Q: What does ML-r2SCAN+U give for orthorhombic Mg$_2$ZnO$_4$ [Imma, orthorhombic]?
A: The electronic contribution to the dielectric constant is 3.64.

Q: What does ML-r2SCAN give for half-Heusler ScRhTe?
A: The high-frequency dielectric constant ε$_∞$ (r2SCAN) is 15.2.

Q: What does ML-r2SCAN give for NaCeS2 [P63/mmc]?
A: The high-frequency dielectric constant ε$_∞$ (r2SCAN) is 4.94.

Task: estimate the ML-r2SCAN result for tetragonal Cd$_2$TiTe$_4$ [I$\bar{4}$, tetragonal].
Answer: high-frequency dielectric constant ε$_∞$ (r2SCAN) 9.3